Neural-network predictions (not simulated directly):

Calculations on NdInO3 perovskite with ML-DFT (r2SCAN) yield an effective mass of holes of 1.64 m_e.
With ML-r²SCAN+U, we obtain for ThPa2O7 (space group R-3m, No. 166) an effective mass of holes of 1.68 m_e.
Calculations on C16H12N2CaO8S4 (space group P-1, No. 2) with ML-r²SCAN+rVV10 yield an effective mass of holes of 8.8 m_e.
Calculations on Ag3CdI3 (space group C2/m, No. 12) with ML-r²SCAN+U+rVV10 yield an effective mass of holes of 0.78 m_e.
With ML-r²SCAN+rVV10, we obtain for La2H2ICl3 (space group P3m1, No. 156) an effective mass of holes of 2.85 m_e.
Calculations on KSrLa3MnO8 (space group Amm2, No. 38) with ML-r²SCAN+U yield an effective mass of holes of 4.5 m_e.
With ML-DFT (r2SCAN), we obtain for Ca2LaSbO6 (space group Pc, No. 7) an effective mass of holes of 5.1 m_e.
Calculations on Mg(N2H4)3(NO3)2 (space group Pna21, No. 33) with ML-r²SCAN+rVV10 yield an effective mass of holes of 9.8 m_e.
With ML-r²SCAN+rVV10, we obtain for C8H10F3N3O3 (space group P-1, No. 2) an effective mass of holes of 11.6 m_e.
With ML-r²SCAN+rVV10, we obtain for DyAg3Te3 (space group Pmma, No. 51) an effective mass of holes of 0.41 m_e.
With ML-DFT (r2SCAN), we obtain for CaSnAs3N7 (space group Imm2, No. 44) an effective mass of holes of 1.61 m_e.
Calculations on C10H17Br2N3 (space group P21, No. 4) with ML-r²SCAN+rVV10 yield an effective mass of holes of 8.8 m_e.
With an ML model of a calculation of effective masses (r²SCAN on HSE06's structure, without spin-orbit coupling), we obtain for CdCa3S4 (space group P-43m, No. 215) an avg. mh* of 2.92 m_e.
With ML-r²SCAN+rVV10, we obtain for CsLa2Tl2Au2S4Br13 (space group C2) an effective mass of holes of 4.1 m_e.
With ML-r²SCAN+U, we obtain for PuCuO3 (space group P-1, No. 2) an effective mass of holes of 4.6 m_e.
Calculations on Ge2TeS2 (space group Cc, No. 9) with ML-r²SCAN+rVV10 yield an effective mass of holes of 1.48 m_e.